Properties predicted by machine learning for real and hypothetical materials.

Task: estimate the ML-r²SCAN result for CePdCu4 (P-6m2).
Answer: mean sound velocity vm 2.44 km/s

Task: estimate the ML-r2SCAN+rVV10 result for monoclinic K2PuZrTe4 (P2/m).
Answer: mean sound velocity vm 2.08 km/s

Q: What does ML-r²SCAN give for rhombohedral Ba4N12Au (R-3)?
A: The mean sound velocity vm is 2.19 km/s.

Task: estimate the ML-r²SCAN result for S2VCu (P21/m).
Answer: mean sound velocity vm 3.33 km/s

Task: estimate the ML-r²SCAN result for Sr4Bi2PdAu (Ama2).
Answer: mean sound velocity vm 1.82 km/s

Task: estimate the ML-r²SCAN result for orthorhombic La2GdSbO7 (Imma).
Answer: mean sound velocity vm 3.83 km/s

Q: What does ML-r2SCAN+rVV10 give for trigonal Ti6In3Ag2Sb9Se16S24 (P3)?
A: The mean sound velocity vm is 1.89 km/s.

Task: estimate the ML-r²SCAN result for tetragonal CrIr6Si (P4/mmm).
Answer: mean sound velocity vm 3.46 km/s

Task: estimate the ML-r²SCAN result for orthorhombic MnZn5Cu9Ir3 (Cmmm).
Answer: mean sound velocity vm 2.62 km/s

Task: estimate the ML-r²SCAN result for tetragonal La7ScCo8Cu8C16 (I-4m2).
Answer: mean sound velocity vm 3.50 km/s

Task: estimate the ML-r²SCAN result for orthorhombic ScAl3PdPt3 (Pnma).
Answer: mean sound velocity vm 2.40 km/s

Task: estimate the ML-r²SCAN result for tetragonal SrCaCo4P4 (P4/mmm).
Answer: mean sound velocity vm 3.82 km/s

Task: estimate the ML-r2SCAN+rVV10 result for C26H22CuAs4O10 (P-1).
Answer: mean sound velocity vm 2.09 km/s

Task: estimate the ML-r²SCAN result for triclinic CsNaN2H4Mo2O6 (P-1).
Answer: mean sound velocity vm 1.97 km/s

Task: estimate the ML-r2SCAN+rVV10 result for rhombohedral Sr2AgTi (R3m).
Answer: mean sound velocity vm 1.82 km/s

Q: What does ML-r2SCAN+rVV10 give for Cs3VSe2S2 (Cmm2)?
A: The mean sound velocity vm is 1.46 km/s.

Task: estimate the ML-r2SCAN+rVV10 result for rhombohedral Th3S2 (R-3m).
Answer: mean sound velocity vm 2.35 km/s

Q: What does ML-r²SCAN give for cubic CaMn4Sb12 (Im-3)?
A: The mean sound velocity vm is 2.33 km/s.

Task: estimate the ML-r²SCAN result for Ru4CoB2P (I4/mcm).
Answer: mean sound velocity vm 3.85 km/s

Q: What does ML-r2SCAN+U give for cubic Sr2YReO6 (Fm-3m)?
A: The mean sound velocity vm is 3.47 km/s.

Q: What does ML-r²SCAN give for cubic La2Ni3AlSi4 (F-43m)?
A: The mean sound velocity vm is 3.80 km/s.

Q: What does ML-r²SCAN give for monoclinic Pr3Ti6Al40Au20 (C2/m)?
A: The mean sound velocity vm is 2.98 km/s.

Task: estimate the ML-r²SCAN result for tetragonal Sc5Cu2Bi (I4/mcm).
Answer: mean sound velocity vm 2.64 km/s

Task: estimate the ML-r²SCAN result for Ba2RhZn (P4/mmm).
Answer: mean sound velocity vm 1.44 km/s